Formula	Symmetry	System	Theory	Remark	Ionization potential [eV]
Ca2La12Gd4Se3O32	C2/c	(110) surface, from the bulk band edges	ML-HSE06	-	5.15
Zr-Pd-In-Bi compound Zr2Pd2InBi	I-42d, No. 122	(1 1 0) face, from the bulk band edges	ML-r²SCAN	-	4.25
barium strontium platinum oxide (BaSrPtO4)	Imma, No. 74	(1 0 1) face, from the bulk band edges	ML-r²SCAN	-	2.15
(01-17)-oriented Ho2TeS2 surface	P-3m1, No. 164	from the bulk band edges	ML-r²SCAN	4f levels left out	5.56
YTaPd2Sn2	Pmn21	(010) surface, from the bulk band edges	ML-HSE06	-	4.00
potassium cobalt titanium telluride (KCoTiTe3)	C2/m, No. 12	(1 1 1) face, from the bulk band edges	ML-HSE06	-	4.56
lanthanum silver zinc arsenide (LaAgZnAs2)	P3m1, No. 156	(11-20) face, from the bulk band edges	ML-HSE06	-	4.06
Sr2Nb2O7	C2/m	(010) surface, from the bulk band edges	ML-r²SCAN	-	5.54